Surrogate-model predictions for real and hypothetical materials (not first-principles results)

Compound  Symmetry  Functional  Remark  Result
Al₂O₃ with a crystalline CdC overlayer  -  ML-DFT-r2SCAN  a learned potential made the glass  unrelaxed work of separation 1.1 J/m²
AlTaCo₂  P6₃/mmc, hexagonal  ML-DFT-r2SCAN  -  energy of formation -0.3 eV per atom
Cu8S4Pd7O24  P2/m  ML-r2SCAN+U  -  shear modulus 34 GPa
trigonal La₂O₂S(0001) covered by orthorhombic BiTaO₄(010)  -  ML-r2SCAN+rVV10 with HSE06 band edges  -  valence offset (film less substrate) -0.8 eV